Values estimated by a neural network for known or invented materials:

Formula, Symmetry, Case, Functional, Remark, Result
orthorhombic ZrO2(210) covered by monoclinic Mg3P2O8(011), -, -, ML-r2SCAN+rVV10, this method failed a lab check, W_sep 1.18 J m-2
39.9P2O5-39.2SiO2-21HfO2 glass (mol%), -, -, ML-r2SCAN with HSE06's shift, a learned potential made the glass; this method failed a lab check, predicted optical band gap Eg from the Tauc plot 6.71 eV
MnZnAs2F4, Cmmm, -, ML-HSE06, -, predicted bandgap energy 0.00 eV
tetragonal Co14Pt (101), #136, -, ML-r²SCAN, -, work function φ 4.56 eV
triclinic Bi3In4S10, #2, N substitutional on S (N_S), ML-HSE06, further charges may be stable, (-/0) defect level above the top of the valence band 0.21 eV
Si0.75Ge0.25/Si0.71875Ge0.28125 on Ge(110), -, -, ML-HSE06 + SOC, this method failed a lab check, band offset VBM(Si0.75Ge0.25) − VBM(Si0.71875Ge0.28125) -0.01 eV
"β-(Al0.125Ga0.875)2O3/β-Ga2O3, strained to β-Al1.25Ga0.75O3 (010)", -, -, an ML model of a dielectric-dependent hybrid + SOC, this method failed a lab check, band offset VBM(β-Al0.25Ga1.75O3) − VBM(β-Ga2O3) 0.04 eV
rhombohedral InO6RhSr3, #167, F substitutional on O (F_O), ML-r2SCAN with HSE06 band edges, further charges may be stable, (0/+) defect level above the top of the valence band 2.31 eV